Estimates from a network trained on simulations for materials that may not exist (not first-principles results).

With ML-r2SCAN, we obtain for the Ti₂Mg (001) surface (space group #139) an E_ads(S) from r2SCAN of -3.88 eV. Calculations on the (10-1) surface of Fe5Cu5Ge2B2As2 (space group Pm) with an ML model of the study of adsorption in HSE06 (starting from r²SCAN's structures) yield a ΔE_ads(H₂O) at the HSE06 level of -0.44 eV. With an ML model of the study of adsorption in HSE06 (starting from r²SCAN's structures), we obtain for a (10-17) slab of rhodium monotelluride (RhTe) (space group #166) an E_ad of H using HSE06 of -0.05 eV. Calculations on the Zr₂NiZn₃ (20-1) surface (space group #8) with an ML model of the study of adsorption in HSE06+D4 (starting from r²SCAN's structures) yield a ΔE_ads of S (HSE06-D4) of -3.11 eV. Calculations on the VAl₂ (116) surface (space group #141) with ML-r2SCAN yield an E_ads(H) from r2SCAN of -0.65 eV. Calculations on the Mo₃C (010) surface (space group #63) with an ML model of the study of adsorption in HSE06 (starting from r²SCAN's structures) yield an E_ad of S using HSE06 of -2.99 eV. Calculations on the LaNP₄ (201) surface (space group #55) with ML-RPBE yield a RPBE ΔE_ads(*C) of 3.50 eV. With an ML model of the study of adsorption in HSE06 (starting from r²SCAN's structures), we obtain for the BaCrCu₂B₂O₈ (001) surface (space group #19) a ΔE_ads(H₂O) at the HSE06 level of -0.90 eV. With ML-RPBE, we obtain for the NiPtSn (0001) surface (space group #194) an E_ads of CO (RPBE) of -1.00 eV. Calculations on the (131) surface of MnIr2Pt3 (space group Cmmm) with ML-r2SCAN yield an E_ads(O) from r2SCAN of 0.18 eV. Calculations on the Sc₆Mg₆ReAu₁₁Sn₁₂ (100) surface (space group #6) with ML-RPBE yield an E_ads of CO (RPBE) of -0.82 eV. With an ML model of the study of adsorption in HSE06+D4 (starting from r²SCAN+rVV10's structures), we obtain for the NaLiY₁₄Ti₇S₃₆ (001) surface (space group #62) a HSE06-D4 adsorption energy of CO of -0.68 eV. Calculations on a (0001) slab of ferric fluoride (FeF₃) (space group #182) with ML-r2SCAN yield an E_ads of H₂O (r2SCAN) of -1.19 eV. Calculations on the LaCoC₂ (100) surface (space group #38) with ML-RPBE yield a RPBE ΔE_ads(*N) of -0.28 eV. With ML-RPBE, we obtain for the RhNiGa₅ (112) surface (space group #123) an E_ads of OH (RPBE) of 0.04 eV. Calculations on the (111) surface of MgCo3C (space group Pm-3m) with ML-r2SCAN yield an E_ads(O) from r2SCAN of -1.31 eV. Calculations on a (010) slab of strontium gallium sulfide (SrGa₂S₄) (space group #40) with ML-RPBE yield an E_ads of OOH (RPBE) of 3.67 eV. With an ML model of the study of adsorption in HSE06+D4 (starting from r²SCAN's structures), we obtain for the LaScRuO₆ (10-11) surface (space group #149) a HSE06-D4 adsorption energy of OH of 1.00 eV. Calculations on the perovskite calcium iridate (001) surface with ML-RPBE yield a RPBE ΔE_ads(*Cl) of -0.73 eV. Calculations on the Hf₁₅GaNi₁₄PtO₇ (102) surface (space group #10) with ML-RPBE yield a RPBE ΔE_ads(*H) of -0.66 eV. Calculations on the (210) surface of Sc2Ir5AlSi2 (space group P4/mbm) with an ML model of the study of adsorption in HSE06 (starting from r²SCAN's structures) yield an E_ad of H using HSE06 of -1.01 eV. With ML-RPBE, we obtain for the UAu₄ (110) surface (space group #87) a RPBE ΔE_ads(*H) of 0.23 eV. Calculations on a (101) slab of lutetium sesquitelluride (Lu₂Te₃) (space group #15) with an ML model of the study of adsorption in HSE06+D4 (starting from r²SCAN+rVV10's structures) yield a ΔE_ads of S (HSE06-D4) of -0.40 eV. With ML-r2SCAN, we obtain for the (11-1) surface of Y3Lu6HfSc2Bi15 (space group C2/m) an E_ads(Cl) from r2SCAN of -2.05 eV. Calculations on the Ba₉SnIr₂Au₃ (201) surface (space group #131) with an ML model of the study of adsorption in HSE06+D4 (starting from r²SCAN+rVV10's structures) yield a ΔE_ads of O (HSE06-D4) of -1.68 eV. Calculations on a (211) slab of dimanganese boride (Mn₂B) (space group #140) with ML-BEEF-vdW, on RPBE's structures yield an energy of adsorption E_ad of oxygen at the BEEF-vdW level of -1.27 eV. With ML-RPBE, we obtain for the ScMo₄Zn₃ (001) surface (space group #140) a RPBE ΔE_ads(*O) of -1.49 eV. With ML-RPBE, we obtain for the La₄Mn₂Cu₂Se₅S₅ (10-12) surface (space group #163) a RPBE ΔE_ads(*H) of 0.06 eV. With an ML model of the study of adsorption in HSE06 (starting from r²SCAN's structures), we obtain for the UNiSe (100) surface (space group #198) an E_ad of O using HSE06 of -1.74 eV. Calculations on the (110) surface of Ta14Cr21Cu2Mo3 (space group I4mm) with ML-RPBE yield a RPBE ΔE_ads(*N) of -2.24 eV. With an ML model of the study of adsorption in HSE06+D4 (starting from r²SCAN's structures), we obtain for the (011) surface of TlCu2O2 (space group Imma) a HSE06-D4 adsorption energy of H₂O of -0.73 eV. Calculations on the Mo₂Cu₂Sn (010) surface (space group #65) with ML-RPBE yield an E_ads of CO (RPBE) of -1.01 eV.